A fitted model's guesses for known or invented materials (not calculations).

crystal & space group & system & method & remark & formation energy ΔE$_{f}$ with the Fermi level at the center of the bandgap [eV] \\
\hline
Cu2ZrSe3 & C2/m & Se vacancy, in the growth that favours it most & ML-r2SCAN with HSE06 band edges & further charges may be stable & 2.5 \\